{"compound": "TmFe2B2", "space_group": "I4/mmm", "system": "(001) surface", "method": "ML-DFT (r2SCAN)", "surface energy per unit area [J m⁻²]": 2.30}
{"compound": "ZnGeN2", "space_group": "Pna21", "system": "(100) surface", "method": "ML-DFT (r2SCAN)", "surface energy per unit area [J m⁻²]": 1.86}
{"compound": "tetragonal SnV2Fe2 (1 1 8)", "space_group": "I4/mmm", "method": "ML-DFT (r2SCAN)", "surface energy per unit area [J m⁻²]": 1.82}
{"compound": "Ag8Hg3FeRu4O16", "space_group": "Imm2", "system": "(100) surface", "method": "ML-DFT (r2SCAN)", "surface energy per unit area [J m⁻²]": 0.71}
{"compound": "trigonal Ti2Zn2N (10-13)", "space_group": "P-3m1", "method": "ML-DFT (r2SCAN)", "surface energy per unit area [J m⁻²]": 1.65}
{"compound": "Zr4TiTaW4C10", "space_group": "R3m", "system": "(10-17) surface", "method": "ML-DFT (r2SCAN)", "surface energy per unit area [J m⁻²]": 2.51}
{"compound": "tetragonal Ti4VGa3 (1 0 1)", "space_group": "I4/mmm", "method": "ML-DFT (r2SCAN)", "surface energy per unit area [J m⁻²]": 2.10}
{"compound": "Sr2VMoO6", "space_group": "I4/mmm", "system": "(110) surface", "method": "ML-r2SCAN+U", "surface energy per unit area [J m⁻²]": 1.31}
{"compound": "Pb2LaVO6", "space_group": "Cmc21", "system": "(110) surface", "method": "ML-DFT (r2SCAN)", "surface energy per unit area [J m⁻²]": 0.46}
{"compound": "RbAg3Ge2", "space_group": "Pmmn", "system": "(001) surface", "method": "ML-DFT (r2SCAN)", "surface energy per unit area [J m⁻²]": 0.42}
{"compound": "Nb8ReMoW5", "space_group": "P-1", "system": "(010) surface", "method": "ML-DFT (r2SCAN)", "surface energy per unit area [J m⁻²]": 2.89}
{"compound": "orthorhombic Sr2Zr3Be2Sn3O2 (1 1 0)", "space_group": "Amm2", "method": "ML-DFT (r2SCAN)", "surface energy per unit area [J m⁻²]": 1.03}
{"compound": "Ni4GeB", "space_group": "P21/m", "system": "(100) surface", "method": "ML-DFT (PBEsol)", "surface energy per unit area [J m⁻²]": 1.86}
{"compound": "hexagonal Mg5Pt3 (0001)", "space_group": "P6_3/mcm", "method": "ML-DFT (r2SCAN)", "surface energy per unit area [J m⁻²]": 1.02}
{"compound": "hexagonal HfInB (10-11)", "space_group": "P-6m2", "method": "ML-DFT (PBEsol)", "surface energy per unit area [J m⁻²]": 1.47}
{"compound": "tetragonal CaDyIr2 (1 1 4)", "space_group": "P4/mmm", "method": "ML-DFT (r2SCAN)", "surface energy per unit area [J m⁻²]": 1.49}
{"compound": "orthorhombic Na2CdF6 (1 0 1)", "space_group": "Pnnm", "method": "ML-DFT (r2SCAN)", "surface energy per unit area [J m⁻²]": 0.26}
{"compound": "triclinic C5H16Br2MgO9As2 (0 0 1)", "space_group": "P-1", "method": "ML-r2SCAN+rVV10", "surface energy per unit area [J m⁻²]": 0.14}
{"compound": "orthorhombic SrAg6O4 (0 3 1)", "space_group": "Pnna", "method": "ML-DFT (r2SCAN)", "surface energy per unit area [J m⁻²]": 0.75}
{"compound": "triclinic Lu17Al6OsO36 (0 0 1)", "space_group": "P1", "method": "ML-DFT (r2SCAN)", "surface energy per unit area [J m⁻²]": 1.54}
{"compound": "LuPdGe", "space_group": "Cmcm", "system": "(111) surface", "method": "ML-DFT-LDA", "surface energy per unit area [J m⁻²]": 1.52}
{"compound": "hexagonal Ca14InBi (20-21)", "space_group": "P-6m2", "method": "ML-DFT (r2SCAN)", "surface energy per unit area [J m⁻²]": 0.52}
{"compound": "orthorhombic SrPdGa2Ge (1 3 1)", "space_group": "Cmcm", "method": "ML-DFT (r2SCAN)", "surface energy per unit area [J m⁻²]": 0.85}
{"compound": "tetragonal Ge2PtRh (2 1 4)", "space_group": "P4/nmm", "method": "ML-DFT (r2SCAN)", "surface energy per unit area [J m⁻²]": 1.16}
{"compound": "cubic Ni3Ru7 (3 2 1)", "space_group": "Im-3m", "method": "ML-DFT (r2SCAN)", "surface energy per unit area [J m⁻²]": 2.57}
{"compound": "monoclinic Bi13Sb2 (1 1 0)", "space_group": "C2/m", "method": "ML-r2SCAN+rVV10", "surface energy per unit area [J m⁻²]": 0.40}
{"compound": "Mg3Mo2Si3", "space_group": "Cmcm", "system": "(131) surface", "method": "ML-DFT (r2SCAN)", "surface energy per unit area [J m⁻²]": 1.39}
{"compound": "monoclinic NiSn2S4 (4 0 -1)", "space_group": "C2/m", "method": "ML-DFT (r2SCAN)", "surface energy per unit area [J m⁻²]": 0.22}
{"compound": "rhombohedral ordered W0.6Mo0.4O3 (02-21)", "space_group": "R3c", "method": "ML-r2SCAN+U", "surface energy per unit area [J m⁻²]": 0.57}
{"compound": "Na2Mg2Al(PO4)3", "space_group": "Iba2", "system": "(100) surface", "method": "ML-DFT (r2SCAN)", "surface energy per unit area [J m⁻²]": 1.01}
{"compound": "orthorhombic In3As2P (0 1 0)", "space_group": "Cmc2_1", "method": "ML-DFT (r2SCAN)", "surface energy per unit area [J m⁻²]": 0.58}
{"compound": "tetragonal Cs2AuSn (1 1 0)", "space_group": "I-42m", "method": "ML-DFT (r2SCAN)", "surface energy per unit area [J m⁻²]": 0.14}